A fitted model's guesses for materials that may not exist (not simulated directly)

ML-r2SCAN+rVV10 with HSE06 band edges run on Fd-3m HfW2(100) contact on Pnnm RuSb2(110) (remark: this method failed a lab check) finished: electron barrier = 0.0 eV